Surrogate-model predictions for materials that may not exist (not first-principles results).

[ML-r2SCAN+rVV10] Co₂N [P6₃/mmc, hexagonal]: predicted band gap = 0.00 eV
[ML-HSE06 hybrid DFT] amorphous Mg49Al36Sr10Ge5 oxide (remark: a learned potential made the glass): predicted band gap including tail states = 4.67 eV
[ML-r2SCAN meta-GGA] Lu5Si3 on AlGaSb2(001): specific interfacial energy = 0.14 J/m²
[ML-HSE06 hybrid DFT] Cu₂ZnSiTeS₃ [Cm, monoclinic], C at the Te position (remark: further charges may be stable): ε(0/−1) − Ev = 0.24 eV
[ML-r2SCAN meta-GGA] Rb₂AgSb [Cmcm, orthorhombic]: predicted band gap = 1.48 eV
[ML-r2SCAN+U+rVV10] MnMoO₄ [I4̄, tetragonal]: formation energy from the elements = -1.96 eV/atom
[ML-r2SCAN with HSE06 band edges] ZnCdSi₂P₄ [I4̄, tetragonal], C at the Si position, at the chemical potential limit most favorable to the defect (remark: further charges may be stable): defect formation energy E^f for a mid-gap Fermi level = 2.08 eV
[ML-r2SCAN meta-GGA] NaCoMnO₄ [Pbcm, orthorhombic]: compression modulus = 107 GPa
[ML-r2SCAN meta-GGA] FrLiBaO₂ [C2/m, monoclinic]: mh = 3.9 mₑ
[ML-r2SCAN+rVV10] Ge₀.₄₆Te₀.₂₉S₀.₂₅ glass (remark: a learned potential made the glass): material density = 4.67 g/cm^3
[ML-r2SCAN+rVV10 with HSE06 band edges] monolayer ZrS₂ supported on HfN(100) (remark: this method failed a lab check): n-type SBH = 0.32 eV
[ML-r2SCAN meta-GGA] CsNa2Au7 [Amm2]: compression modulus = 54 GPa
[ML-r2SCAN+rVV10 with HSE06 band edges] rhombohedral LiCoO₂(101̄4)/cubic CdSe(110), coincidence cell 3: valence band discontinuity ΔEv (positive if higher in LiCoO₂) = -0.65 eV
[ML-r2SCAN meta-GGA] Cu₂₄Al₇Sb [Amm2, orthorhombic]: compression modulus = 145 GPa
[ML-HSE06 hybrid DFT] AcY₃B₄O₁₂ [I4/m, tetragonal]: predicted band gap = 6.56 eV
[ML-r2SCAN meta-GGA] HfGeVN₄ [P4₁22, tetragonal], N and Hf on each other's sites, charge: 0: formation energy of a pair of neighbouring anti-site defects = 7.99 eV
[ML-r2SCAN+rVV10] K₂Ag₂SnSe₄ [P2/c, monoclinic], neutral vacant Ag site, Ag-rich: defect formation enthalpy ΔHf = 0.70 eV
[ML-r2SCAN+rVV10] Cr(110) on Mo2B(101) (CuAl2 structure) (remark: this method failed a lab check): W_sep = 4.58 J/m²
[ML-r2SCAN meta-GGA] ZnSn(BO₃)₂(0001) surface [R3̄, rhombohedral]: VBM depth below vacuum = 6.54 eV
[ML-r2SCAN+rVV10] MAX-phase Ti₂GaN(0001) deposited on cubic C(110), coincidence cell 2 (remark: this method failed a lab check): W_sep = 6.18 J/m²
[an ML model of a dielectric-dependent hybrid with spin–orbit coupling] β-In0.25Ga1.75O3/β-Al1.25In0.5Ga0.25O3 on β-Ga2O3(−201) (remark: this method failed a lab check): conduction band discontinuity ΔEc (positive if higher in β-Al₁.₂₅In₀.₅Ga₀.₂₅O₃) = 0.67 eV
[ML-r2SCAN meta-GGA] AgCuO [I4/mmm, tetragonal], neutral vacant O site, O-rich: defect formation enthalpy ΔHf = 2.52 eV
[ML-r2SCAN+rVV10 with HSE06 band edges] cubic K₂SiF₆(110)/hexagonal ZnO(112̄0): valence band discontinuity ΔEv (positive if higher in K₂SiF₆) = -3.83 eV
[ML-r2SCAN+rVV10] Cs₂BaPa₂S₇ [I4/mmm, tetragonal]: mh = 1.16 mₑ
[ML-r2SCAN+rVV10] HgAlSeBr [P3m1, trigonal]: electron band mass = 0.35 mₑ
[ML-HSE06 with spin–orbit coupling] AlGaN (Al fraction 0.9375)/In₀.₂₅Al₀.₃₁₂₅Ga₀.₄₃₇₅N interface, pseudomorphic on Mg₀.₁₈₇₅Zn₀.₈₁₂₅O(101̄0) (remark: this method failed a lab check): valence band discontinuity ΔEv (positive if higher in Al₀.₉₃₇₅Ga₀.₀₆₂₅N) = -0.47 eV
[ML-r2SCAN meta-GGA] CuSn₂GeIr₆Pt₆ [P4/mmm, tetragonal]: free-carrier plasma frequency = 3.91 eV
[ML-r2SCAN, quasi-harmonic to first order] Ta₁₆Mn₅Al₂Ni₆ [P2₁/c, monoclinic]: r2SCAN-calculated average linear thermal expansivity at room temperature = 6.8 ppm/K
[ML-HSE06 hybrid DFT] KNaMg₂F₆ [Fm3̄m, cubic], vacant Na site (remark: further charges may be stable): ε(0/−1) − Ev = 1.29 eV
[ML-r2SCAN and HSE06] Sm₃CdGaS₇ [P6₃, hexagonal]: high-frequency dielectric constant = 6.41
[ML-r2SCAN meta-GGA] body-centered cubic Ta, dilute Cu solute: E_sol relative to the pure solute element = 0.69 eV
[ML-r2SCAN+U+rVV10] Na₂VBr₄ [Cmmm, orthorhombic]: formation energy from the elements = -1.54 eV/atom